formula & symmetry & theory & F adsorption energy (HSE06+D4) [eV] \\
\hline
CaBi2O4 (001) surface & No. 62 & an ML model of the study of adsorption in HSE06+D4 (starting from r2SCAN's structures) & 0.9 \\